Estimated by a model fitted to DFT

Q: What does ML-estimated HSE06 give for the -1 state of Br on interstitial sites in zinc-blende GaP?
A: The long-range migration barrier is 0.9 eV.

Q: What does ML-estimated r2SCAN give for W migration by the interstitial mechanism in ZrO2 (P21/c) (monoclinic, charge +4)?
A: The migration barrier is 2.62 eV.

Q: What does ML-estimated HSE06 give for diffusing Te interstitials [0] in Cu2O (Pn-3m) (cuprite)?
A: The migration barrier is 0.42 eV.

Task: estimate the estimated HSE06 result for interstitial S carrying total charge 0 in Y2O3 (bixbyite).
Answer: hopping barrier for long-range diffusion 1.36 eV

Q: What does ML-predicted r2SCAN give for Si-site N with an adjacent Si vacancy in charge state -3 in 4H-SiC?
A: The migration barrier is 4.2 eV.

Q: What does estimated r2SCAN give for interstitial Hf atoms, q = 0 in Al2O3 (θ-phase)?
A: The migration barrier is 1.19 eV.

Q: What does ML-predicted HSE06 give for B migration by the interstitial mechanism in AlN (P63mc) (wurtzite, charge +1)?
A: The rate-limiting migration barrier is 1.3 eV.

Q: What does ML-estimated r2SCAN give for the Si_O–V_O complex in the 0 charge state in litharge-type SnO?
A: The long-range migration barrier is 1.78 eV.

Q: What does ML-predicted r2SCAN give for P on the N site paired with a N vacancy in charge state +3 in wurtzite GaN?
A: The migration barrier is 3.13 eV.

Q: What does ML-HSE06 give for I on N moving with a neighbouring V_N with charge +1 in BN (zinc-blende)?
A: The diffusion barrier is 7.5 eV.

Q: What does surrogate r2SCAN give for the Cr interstitial in charge state 0 in InP (F-43m) (zinc-blende)?
A: The migration enthalpy is 0.79 eV.

Task: estimate the surrogate r2SCAN result for Lu migration by the interstitial mechanism in TiO2 (P42/mnm) (rutile, charge +3).
Answer: migration energy 1.58 eV